orthorhombic Mg6Zn3Ga3CuN2 (No. 63) by ML-r²SCAN -> resistivity at 300 K 21 μΩ cm
amorphous P58Al42 oxynitride with 46% N by ML-r²SCAN+rVV10 (remark: a learned potential made the glass) -> density 2.9 g/cm³
monoclinic Tl8NaAg7Bi8Br40 (No. 5) by ML-r²SCAN -> electronic permittivity by r2SCAN 4.8
Mo3Si on diamond(001) by ML-r²SCAN with HSE06 band edges (remark: this method failed a lab check) -> electron barrier 4.2 eV